Surrogate-model predictions

{"formula": "InP", "case": "defect pair of a Ge substitutional on In and the P vacancy", "xc": "ML-predicted DFT-HSE06", "binding energy (positive if they attract) (Ge_In(+1) + v_P(+1) → Ge_In–v_P(+2)) [eV]": -0.08}
{"formula": "Si", "case": "defect pair of In at a substitutional site and Ti at a substitutional site", "xc": "ML-estimated DFT-HSE06", "binding energy (positive if they attract) (In_Si(0) + Ti_Si(0) → In_Si–Ti_Si(0)) [eV]": 0.4}